crystal, method, remark, interfacial cleavage energy [J/m2]
Pb (111) on a Ta-terminated tungsten carbide-structured TaN (101̄2) substrate, ML-r²SCAN+rVV10, this method failed a lab check, 2.36
Sb (0001) on a Sr-terminated SrHfO₃ (010) substrate, ML-r²SCAN+rVV10, this method failed a lab check, 0.36
Bi (0001) on a PdCoO₂ (011̄2) substrate, ML-r²SCAN+rVV10, this method failed a lab check, 0.84
Os(0001) on Nb2O5(111) (B-type pentoxide structure), ML-r²SCAN+rVV10, this method failed a lab check, 1.43
Cu₃Au (111) on a Mo₂N (100) substrate, ML-r²SCAN+rVV10, this method failed a lab check, 2.90
Fe (110) on a Sn-terminated CaSnO₃ (010) substrate, ML-r²SCAN+rVV10, this method failed a lab check, 2.58
Bi (0001) on a CoSi₂ (110) substrate, ML-r²SCAN+rVV10, this method failed a lab check, 1.10
Rh(001) on TiC(001) (rock salt structure), ML-r²SCAN+rVV10, this method failed a lab check, 3.97
Au (001) on a KBr (110) substrate, ML-r²SCAN+rVV10, this method failed a lab check, 0.48
CoAl (110) on a PtCoO₂ (011̄2) substrate, ML-r²SCAN+rVV10, this method failed a lab check, 2.78
Rh (001) on a SrF₂ (110) substrate, ML-r²SCAN+rVV10, this method failed a lab check, 0.64
V (110) on a ZnWO₄ (010) substrate, ML-r²SCAN+rVV10, this method failed a lab check, 2.58
Pd (001) on a TaN-terminated ε-TaN-structured TaN (0001) substrate, ML-r²SCAN+rVV10, this method failed a lab check, 2.70
CoAl (110) on a rutile-structured GeO₂ (100) substrate, ML-r²SCAN+rVV10, this method failed a lab check, 1.65
Sn (100) on a Si-terminated La₂SiO₅ (010) substrate, ML-r²SCAN+rVV10, this method failed a lab check, 0.54
Ni (001) on a WO₂ (100) substrate, ML-r²SCAN+rVV10, this method failed a lab check, 2.39